Surrogate-model predictions for real and hypothetical materials

| Crystal | Space group | System | Functional | Remark | Result |
|---|---|---|---|---|---|
| SrGa2O4 | P21/c | Li on Sr's site, in the growth that favours it most | ML-r2SCAN with HSE06 band edges | further charges may be stable | formation energy with Fermi level in mid gap 1.55 eV |
| AgIn3P2Se2 | P-4m2, #115 | Pt_P, growth conditions giving the lowest defect formation energy | ML-r2SCAN+rVV10 with HSE06 band edges | further charges may be stable | formation energy with Fermi level in mid gap 2.56 eV |
| Hf2N2S | Immm | C on N's site, in the growth that favours it most | ML-r2SCAN with HSE06 band edges | further charges may be stable | formation energy with Fermi level in mid gap 1.39 eV |
| AgUAsO6 | P21/c | F on O's site | an ML model of the study of a defect (r2SCAN, against HSE06's band edges) | further charges may be stable | defect's formation energy in mid-gap, under the growth that favours it 0.80 eV |
| SrMgZnF6 | P-31c, #163 | Li_Sr, growth conditions giving the lowest defect formation energy | ML-r2SCAN with HSE06 band edges | further charges may be stable | formation energy with Fermi level in mid gap -0.12 eV |
| K4Eu2UGe4O16 | P-1, #2 | I_O, growth conditions giving the lowest defect formation energy | ML-r2SCAN with HSE06 band edges | further charges may be stable | formation energy with Fermi level in mid gap 1.49 eV |
| LiCdHgHfO4 | P2/m, #10 | Au_Cd | an ML model of the study of a defect (r2SCAN, against HSE06's band edges) | further charges may be stable | defect's formation energy in mid-gap, under the growth that favours it 1.47 eV |
| Ag2PO2(AsO4) | P-1, #2 | As_P, growth conditions giving the lowest defect formation energy | ML-r2SCAN with HSE06 band edges | further charges may be stable | formation energy with Fermi level in mid gap 0.46 eV |
| AgCd2TbS4 | I-42m, #121 | V_S, growth conditions giving the lowest defect formation energy | ML-r2SCAN+rVV10 with HSE06 band edges | further charges may be stable | formation energy with Fermi level in mid gap 2.54 eV |
| Mg3Cd8Te11 | P4_2/nmc, #137 | Cd_i, growth conditions giving the lowest defect formation energy | ML-r2SCAN+rVV10 with HSE06 band edges | further charges may be stable | formation energy with Fermi level in mid gap 1.14 eV |
| ZnBe2Te3 | C2, #5 | Be_Zn, growth conditions giving the lowest defect formation energy | ML-r2SCAN+rVV10 with HSE06 band edges | further charges may be stable | formation energy with Fermi level in mid gap -0.01 eV |
| OsAs2Se | P1, #1 | Se_i, growth conditions giving the lowest defect formation energy | ML-r2SCAN+rVV10 with HSE06 band edges | further charges may be stable | formation energy with Fermi level in mid gap 3.41 eV |